B<sub>5</sub>Sb<sub>4</sub>N [No. 8] / ML-r²SCAN / formation energy from the elements: 0.03 eV atom⁻¹
Na<sub>2</sub>Ca<sub>6</sub>FeNi<sub>3</sub>N<sub>3</sub> [No. 166] / ML-r²SCAN / formation energy from the elements: -0.49 eV atom⁻¹
C6H6Br3N [P21/m] / ML-r²SCAN / formation energy from the elements: -0.07 eV atom⁻¹
Li<sub>6</sub>MgMn<sub>2</sub>GeO<sub>10</sub> [No. 7] / ML-r²SCAN / formation energy from the elements: -2.24 eV atom⁻¹